Surrogate-model predictions

According to estimated r2SCAN+rVV10, β-Mo2N (101) grown on cubic GaN (110) (remark: this method failed a lab check: work of separation) has a work of separation of 3.76 J/m².
At the estimated r2SCAN+rVV10 level, I4/mcm Mo2B(211) on P4/mmm CuAu(001) shows a work of separation of 3.9 J/m².
According to estimated r2SCAN+rVV10, orthorhombic Pb2OClF (010) grown on orthorhombic CaNb2O4 (100) has a work of separation of 0.67 J/m².
At the estimated r2SCAN+rVV10 level, Pnma Ru2Si(001) on I-42d CuGaSe2(110) (remark: this method failed a lab check: work of separation) shows a work of separation of 2.3 J/m².
According to estimated r2SCAN+rVV10, tetragonal Sn (101) grown on cubic LaB6 (111) has a work of separation of 0.98 J/m².
According to estimated r2SCAN+rVV10, Ni(111) on K-ended KMgF3(001) (cubic perovskite structure) (remark: this method failed a lab check: a work of adhesion's change between two substrates) has a work of separation of 0.33 J/m².
According to estimated r2SCAN+rVV10, monoclinic BiO2 (111) grown on cubic Cs2TeBr6 (111) has a work of separation of 0.33 J/m².
At the estimated r2SCAN+rVV10 level, hexagonal TaSi2 (0001) grown on cubic Fe (111) shows a work of separation of 4.42 J/m².
At the estimated r2SCAN+rVV10 level, rhombohedral RbLuS2 (0001) grown on tetragonal BiOBr (001) shows a work of separation of 0.31 J/m².
At the estimated r2SCAN+rVV10 level, hexagonal Mg (10-10) grown on cubic MgS (100) (remark: this method failed a lab check: work of separation) shows a work of separation of 0.47 J/m².
At the estimated r2SCAN+rVV10 level, hexagonal CdS (10-10) grown on triclinic HfZrO4 (110) [baddeleyite (110)] shows a work of separation of 1.04 J/m².
According to estimated r2SCAN+rVV10, CuZn (110)/TaN-terminated ε-Fe2N-type Ta2N (10−11) (remark: this method has passed no lab check, and failed one on pairs that react) has a work of separation of 2.5 J/m².